Estimated by a model fitted to DFT

estimated HSE06 predicts that the 1NN complex of the F_i defect with the Mn-on-Hf substitution in m-HfO2 has a reaction energy gain for Mn_Hf(-1) + F_i(-1) → Mn_Hf–F_i(-2) of 0.24 eV.
surrogate HSE06 predicts that the Ge_Si-S_Si pair in 4H-SiC in P63mc has a binding energy (attraction positive) for Ge_Si(0) + S_Si(0) → Ge_Si–S_Si(0) of 0.04 eV.
estimated HSE06 predicts that substitutional Ag on the Si sublattice next to C substituting for O in alpha-quartz SiO2 has a binding energy (positive if they attract) (Ag_Si(-2) + C_O(0) → Ag_Si–C_O(-2)) of 2.48 eV.
estimated HSE06 predicts that Hf replacing a Zr atom paired with a Cr atom at an interstitial site in monoclinic ZrO2 in P21/c has a binding energy (positive if they attract) (Hf_Zr(0) + Cr_i(+1) → Hf_Zr–Cr_i(+1)) of 0.02 eV.
ML-estimated HSE06 gives an oxygen atom at an interstitial site beside a beryllium interstitial in β-Ga2O3 a reaction energy gain for Be_i(+2) + O_i(0) → Be_i–O_i(+2) of 0.36 eV.
ML-predicted HSE06 predicts that the In-on-Al substitution paired with the S_O substitutional defect at nearest-neighbour distance in θ-Al2O3 has a binding energy when E_F lies at mid-gap of 0.2 eV.